Estimates for ideal, clean interfaces

At the ML-estimated r2SCAN+rVV10 level, a film of 413 MAX phase AlTi4N3(0001) on cubic LaSn3(111) shows an interface separation energy of 3.17 J m-2.

At the ML-estimated r2SCAN+rVV10 level, a CuPd(110)/NiSi2(110) (fluorite type) stack (remark: this method has passed no lab check, and failed one on pairs that react) shows a work of interfacial separation per unit area of 3.66 J m-2.

According to ML-estimated r2SCAN+rVV10, P63/mcm Hf5Ge3(10-10) on Fm-3m Rb2S(110) (remark: this method failed a lab check: work of separation) has an interface separation energy of 1.04 J m-2.

At the ML-estimated r2SCAN+rVV10 level, R-3m RbLuO2(0001) on P212121 BaSiO3(001) shows an interface separation energy of 0.36 J m-2.

At the ML-estimated r2SCAN+rVV10 level, V(110) on BN(0001) (layered boron nitride structure) (remark: this method failed its lab check) shows a work of interfacial separation per unit area of 1.14 J m-2.

At the ML-estimated r2SCAN+rVV10 level, a film of C15 NdPt2(110) on orthorhombic Sb2S3(100) (remark: this method failed a lab check: work of separation) shows an interface separation energy of 1.71 J m-2.

According to ML-estimated r2SCAN+rVV10, a film of cubic MgPd(110) on cubic V3Si(110) has an interface separation energy of 3.03 J m-2.

At the ML-estimated r2SCAN+rVV10 level, a film of tetragonal Ca4As2O(001) on zinc-blende AlSb(100) shows an interface separation energy of 1.02 J m-2.

According to ML-estimated r2SCAN+rVV10, Os(0001) on AlF3(11−20) (rhombohedral trifluoride structure) (remark: this method failed a lab check: a work of adhesion's change between two substrates) has a work of interfacial separation per unit area of 0.36 J m-2.

At the ML-estimated r2SCAN+rVV10 level, a film of orthorhombic ZrPtGe(001) on cubic AlP(111)A (remark: this method failed a lab check: work of separation) shows an interface separation energy of 2.59 J m-2.

According to ML-estimated r2SCAN+rVV10, a film of α-V2C(010) on hexagonal BN(0001) (remark: this method failed a lab check: work of separation) has an interface separation energy of 1.06 J m-2.

According to ML-estimated r2SCAN+rVV10, an Y(0001)/ZrO2(100) (polar orthorhombic hafnia structure) stack (remark: this method failed a lab check: a work of adhesion's change between two substrates) has a work of interfacial separation per unit area of 2.48 J m-2.

According to ML-estimated r2SCAN+rVV10, P-421m BaS3(100) on P-3m1 Hf2N2S(0001) has an interface separation energy of 0.6 J m-2.

At the ML-estimated r2SCAN+rVV10 level, a film of orthorhombic Cr3C2(001) on rhombohedral NaYS2(10-14) (remark: this method failed a lab check: work of separation) shows an interface separation energy of 1.6 J m-2.

According to ML-estimated r2SCAN+rVV10, Pnma TiB(001) on P4132 Mo3Al2C(100) has an interface separation energy of 5.09 J m-2.

At the ML-estimated r2SCAN+rVV10 level, a film of hexagonal Tc(0001) on Ruddlesden-Popper Ba2ZrS4(001) (remark: this method failed a lab check: work of separation) shows an interface separation energy of 1.62 J m-2.